Output of a DFT surrogate for materials that may not exist.

1. Mg2Ni6B [No. 225], neutral B vacancy (V_B), in the boron-rich limit: ML-r2SCAN formation energy 1.93 eV
2. CsKZnSn [P21/m]: ML-r2SCAN B0 13.3 GPa
3. amorphous W74Si26 oxynitride with 50% N: ML-r2SCAN+rVV10 (remark: a learned potential made the glass) ρ 7.21 g cm⁻³
4. Ta3Al8Mo4W9C8 [P63/mmc]: ML-r2SCAN enthalpy of formation -0.26 eV/atom
5. SnBrF [No. 33]: ML-r2SCAN static dielectric constant κ 24.0
6. VTi2Al5 [No. 139], (114) facet: ML-r2SCAN E_vac − EF 4.45 eV
7. CuGe2Sb2 [Pm]: ML-r2SCAN+rVV10 intraband plasma frequency 4.77 eV
8. Sr3Sn2P4 [No. 14], (010) facet, from the bulk band edges: ML-r2SCAN IP 4.09 eV
9. Y2NiGeC [No. 123]: ML-r2SCAN enthalpy of formation -0.61 eV/atom
10. InP [No. 216], In-site Ni (Ni_In): an ML model of the study of a defect (r2SCAN, against HSE06's band edges) (remark: further charges may be stable) formation energy of the defect with the Fermi level at mid-gap, under growth conditions that favour it 1.89 eV
11. silicon-arsenic-antimony-tellurium-selenium glass (12 at.% Si, 17 at.% As, 25 at.% Sb, 39 at.% Te and 7 at.% Se): an ML model of a learned potential ρ 5.18 g cm⁻³
12. Hg4Te3Se [No. 215], (211) facet: an ML model of the study of adsorption in HSE06+D4 (starting from r2SCAN's structures) CO adsorption energy (HSE06+D4) -0.24 eV
13. Sr5Mg4V6O24 [No. 98]: ML-r2SCAN+U B0 98 GPa
14. Co4Ni4Pt5 [I4/m]: ML-r2SCAN G 88 GPa
15. Co3GaB [No. 221], pair of B_Co and Co_B antisite defects, charge: 0: ML-r2SCAN site-exchange energy for two neighboring atoms 3.00 eV
16. Sc(0001)/1L h-BN: ML-r2SCAN+rVV10 unrelaxed work of separation W_sep 1.52 J m⁻²